Estimated by a model fitted to DFT

Compound, Functional, Remark, Work of separation [J/m²]
Im-3m Na(100) on R-3m Ca2PI(10-14), surrogate r2SCAN+rVV10, this method failed a lab check: work of separation, 0.32
orthorhombic NbB(001)/tetragonal PdHg(101) interface, surrogate r2SCAN+rVV10, -, 2.97